Approximate values from a learned model for possibly hypothetical materials.

With ML-r2SCAN+rVV10, quasi-harmonic to first order, we obtain for monoclinic AlSbTe3 (No. 11) an average linear CTE at 300 K (r2SCAN) of 12.4 10⁻⁶/K.
With ML-DFT-r2SCAN, we obtain for PuSe2 (P42/mnm) an average linear thermal expansion coefficient at 300 K of 10.9 10⁻⁶/K.
Calculations on orthorhombic Tm3BeNbCo3Si4 (No. 62) with ML-r2SCAN, quasi-harmonic to first order yield an average linear CTE at 300 K (r2SCAN) of 8.9 10⁻⁶/K.
With ML-r2SCAN+rVV10, quasi-harmonic to first order, we obtain for tetragonal Cd10Hg5Pd9Se3 (No. 115) an average linear CTE at 300 K (r2SCAN) of 14.9 10⁻⁶/K.
With ML-DFT-r2SCAN, we obtain for monoclinic AcMgAgP2 (No. 3) an average linear thermal expansion coefficient at 300 K of 12.8 10⁻⁶/K.
Calculations on Pt5Co3 (Im-3m) with ML-r2SCAN, quasi-harmonic to first order yield an average linear CTE at 300 K (r2SCAN) of 10.7 10⁻⁶/K.
With ML-r2SCAN, quasi-harmonic to first order, we obtain for ZnCoHg (Amm2) an average linear CTE at 300 K (r2SCAN) of 20.1 10⁻⁶/K.
With ML-r2SCAN+rVV10, quasi-harmonic to first order, we obtain for orthorhombic BaSr2Ca2As8Au (No. 43) an average linear CTE at 300 K (r2SCAN) of 14.4 10⁻⁶/K.
Calculations on tetragonal La2Pm3Zn4Si6Ge3 (No. 115) with ML-r2SCAN, quasi-harmonic to first order yield an average linear CTE at 300 K (r2SCAN) of 13.6 10⁻⁶/K.
With ML-r2SCAN, quasi-harmonic to first order, we obtain for trigonal ScAlWS6 (No. 149) an average linear CTE at 300 K (r2SCAN) of 13.9 10⁻⁶/K.
Calculations on cubic Ni31ZnO32 (No. 221) with ML-DFT-r2SCAN yield an average linear thermal expansion coefficient at 300 K of 9.0 10⁻⁶/K.
With ML-r2SCAN, quasi-harmonic to first order, we obtain for hexagonal Fe10Si3Sb3 (No. 189) an average linear CTE at 300 K (r2SCAN) of 14.4 10⁻⁶/K.
Calculations on Rh2B (Pnnm) with ML-DFT-r2SCAN yield an average linear thermal expansion coefficient at 300 K of 8.1 10⁻⁶/K.
With ML-r2SCAN, quasi-harmonic to first order, we obtain for hexagonal La3O3N (No. 176) an average linear CTE at 300 K (r2SCAN) of 8.0 10⁻⁶/K.
Calculations on Mo2Se3S (P-6m2) with ML-r2SCAN+rVV10 yield an average linear thermal expansion coefficient at 300 K of 7.8 10⁻⁶/K.
With ML-r2SCAN, quasi-harmonic to first order, we obtain for NbTcO4 (I41md) an average linear CTE at 300 K (r2SCAN) of 3.1 10⁻⁶/K.
With ML-r2SCAN, quasi-harmonic to first order, we obtain for rhombohedral MnFeNiPt (No. 146) an average linear CTE at 300 K (r2SCAN) of 11.5 10⁻⁶/K.
Calculations on Ba2Nb2O5 (Cmcm) with ML-DFT-r2SCAN yield an average linear thermal expansion coefficient at 300 K of 8.1 10⁻⁶/K.
With ML-r2SCAN+rVV10, quasi-harmonic to first order, we obtain for rhombohedral ZnGaSbTe (No. 160) an average linear CTE at 300 K (r2SCAN) of 7.3 10⁻⁶/K.
With ML-r2SCAN, quasi-harmonic to first order, we obtain for orthorhombic MgRu2Pt (No. 63) an average linear CTE at 300 K (r2SCAN) of 9.4 10⁻⁶/K.
With ML-r2SCAN, quasi-harmonic to first order, we obtain for MgMn7O4F20 (Imm2) an average linear CTE at 300 K (r2SCAN) of 12.0 10⁻⁶/K.
With ML-r2SCAN, quasi-harmonic to first order, we obtain for orthorhombic TaW3 (No. 71) an average linear CTE at 300 K (r2SCAN) of 4.5 10⁻⁶/K.
Calculations on Zr2GeO6 (P1) with ML-DFT-r2SCAN yield an average linear thermal expansion coefficient at 300 K of 6.3 10⁻⁶/K.
With ML-DFT-r2SCAN, we obtain for orthorhombic CeZr2InGaN6 (No. 38) an average linear thermal expansion coefficient at 300 K of 7.0 10⁻⁶/K.
With ML-DFT-r2SCAN, we obtain for orthorhombic YSc3Zn8 (No. 63) an average linear thermal expansion coefficient at 300 K of 15.2 10⁻⁶/K.
With ML-r2SCAN, quasi-harmonic to first order, we obtain for monoclinic In7Ge3 (No. 12) an average linear CTE at 300 K (r2SCAN) of 21.1 10⁻⁶/K.
Calculations on orthorhombic Na2CuAl3Si3 (No. 44) with ML-r2SCAN, quasi-harmonic to first order yield an average linear CTE at 300 K (r2SCAN) of 17.4 10⁻⁶/K.
With ML-r2SCAN, quasi-harmonic to first order, we obtain for monoclinic VFeSi2 (No. 4) an average linear CTE at 300 K (r2SCAN) of 9.3 10⁻⁶/K.
Calculations on monoclinic BiRuO4 (No. 4) with ML-r2SCAN, quasi-harmonic to first order yield an average linear CTE at 300 K (r2SCAN) of 6.1 10⁻⁶/K.
Calculations on orthorhombic MoNBr2 (No. 40) with ML-DFT-r2SCAN yield an average linear thermal expansion coefficient at 300 K of 19.1 10⁻⁶/K.
Calculations on Ge2TeS (C2/m) with ML-r2SCAN+rVV10 yield an average linear thermal expansion coefficient at 300 K of 17.0 10⁻⁶/K.
With ML-DFT-r2SCAN, we obtain for Sr3ZnPtS6 (R-3c) an average linear thermal expansion coefficient at 300 K of 16.0 10⁻⁶/K.